Within ML-r2SCAN, InMn$_2$Pd$_3$ [Cmme] is found to have a formation energy of -0.5 eV/atom.